Formula; Space group; Case; Functional; Remark; Result
Co-Tl-Ir compound CoTl3Ir2; Fddd, #70; -; ML-r²SCAN; -; formation energy 0.21 eV per atom
MgTi2Ir3; R3m; -; ML-HSE06; -; predicted band gap 0.00 eV
LaV2H2C2O; Pmmn, #59; -; ML-PBEsol; -; shear modulus 94 GPa
amorphous Mg2Y2O5 on GaN; -; -; ML-r2SCAN with hybrid band edges; "a learned potential made the glass; this method failed a lab check"; electron barrier 1.19 eV
TiIn2Sn; Pmma; (101) surface; ML-r²SCAN; -; work function 4.13 eV
BaSr2Ca3Te2O12; P-1, #2; -; ML-r²SCAN; -; mean linear thermal expansion at 300 K 10.0 ppm/K
Li6LaAs3; P1; (121) surface; ML-r²SCAN; -; ionization potential 3.65 eV
Ti3SiN; Cmcm, #63; -; ML-r²SCAN; -; predicted band gap 0.00 eV
HfTiSnO6; P21/c; (10-2) surface, from the bulk band edges; ML-HSE06; -; ionization potential 8.54 eV
amorphous Zr8Si23S69 (at.%); -; -; ML-r2SCAN with HSE06's shift; "a learned potential made the glass; this method failed a lab check"; predicted Tauc gap 2.49 eV
monoclinic ZrTe3(001) on top of Hg3P2(001) [P42/nmc]; -; -; ML-r2SCAN+rVV10 with HSE06 band edges; this method failed a lab check; electron barrier 0.32 eV
amorphous HfO2–Al2O3 (91.3 mol% HfO2, 8.7 mol% Al2O3); -; -; ML-r2SCAN with HSE06's shift; "a learned potential made the glass; this method failed a lab check"; predicted Tauc gap 5.54 eV
KOH; Pnma; K vacancy; ML-HSE06; further charges may be stable; transition level above valence band (0/-1) 0.96 eV
In0.5Al0.125Ga0.375As/ZnSe0.25Te0.75 interface grown on InP(001); -; -; ML-HSE06 + SOC; this method failed a lab check; electron barrier from the first layer into the second 0.96 eV
ZnP2F12; P-1; F migration by the vacancy mechanism, charge: -1, path: the easiest; ML-HSE06 on a learned potential's paths; -; migration barrier 0.38 eV
orthorhombic Y3TaO7(100)/cubic LaAlO3(110) junction, fit 3; -; -; ML-r2SCAN+rVV10 with HSE06 band edges; -; valence offset (film less substrate) 0.36 eV